These calculated values have been blurred a little, so none is exact

compound, space group, system, theory, remark, result
monoclinic hafnium oxide, P2₁/c, In–Y complex (In_Hf–Y_Hf), approximate HSE, the host may rearrange around In_Hf–Y_Hf(0), binding energy of the complex for In_Hf[0] + Y_Hf[0] → (In_Hf–Y_Hf)[0] (positive if bound) 1.18 eV
2H-WS2, P63/mmc, C on S's site next to O on S's site, approximate HSE, -, binding energy of the complex for C_S[2-] + O_S[0] → (C_S–O_S)[2-] (positive if bound) -0.15 eV
θ-Al2O3, C2/m, F on O's site next to Hf on Al's site, approximate HSE, -, binding energy of the complex for neutral pair from neutral constituents (positive if bound) 1.87 eV
ordered Hf₀.₅Zr₀.₅O₂, Pc, "N–Si complex (N_O–Si_Hf), chemically ordered alloy", approximate HSE, -, binding energy of the complex for N_O[3+] + Si_Hf[0] → (N_O–Si_Hf)[3+] (positive if bound) 2.49 eV
zinc-blende boron nitride, -, O–vacancy complex (O_N–Va_B), approximate HSE, -, binding energy of the complex for O_N[+] + Va_B[2-] → (O_N–Va_B)[-] (positive if bound) 3.39 eV
4H-silicon carbide, -, As–Ge complex (As_Si–Ge_Si), approximate HSE, -, binding energy of the complex for As_Si[+] + Ge_Si[0] → (As_Si–Ge_Si)[+] (positive if bound) 0.28 eV
zinc-blende cadmium telluride, -, Ag–P complex (Ag_Cd–P_Te), approximate HSE, -, binding energy of the complex for Ag_Cd[0] + P_Te[-] → (Ag_Cd–P_Te)[-] (positive if bound) 0.32 eV
wurtzite gallium nitride, -, Al–Ca complex (Al_Ga–Ca_Ga), approximate HSE, -, binding energy of the complex for neutral pair from neutral constituents (positive if bound) -0.06 eV